The numbers that follow are not calculations or measurements: all are machine-learned estimates of what the specified method would give. Some random noise has been added.

The surrogate HSE06 prediction for the defect binding energy (pair and separate parts all uncharged, positive means bound) of Ge with an interstitial S atom sitting right next to substitutional Cr is 1.11 eV.
Estimated cumulative binding energy for the vacancy-centred B3SnV cluster in Si (Fd-3m) (remark: all defects neutral) (surrogate HSE06): 2.51 eV.
Q: What is the surrogate HSE06 pair binding strength (energy by which the neutral pair lies below its separate neutral constituents) for the Bi-on-Si substitution with the Mn_i defect as its nearest neighbour in SiGe, ordered as zinc blende (the real alloy is random)? A: 0.0 eV.
Property: incremental binding energy (separate cluster and interstitial minus the combined complex, all neutral); system: a single Ni interstitial bound to the Se4V cluster in Si (Fd-3m); surrogate HSE06 value: about 0.9 eV.
The interstitial detachment energy (cost of moving the added interstitial far from the cluster, all species neutral) obtained with surrogate HSE06 for Hf at an interstitial site bound to a vacancy with four Se on neighbouring lattice sites in Si is 1.14 eV.
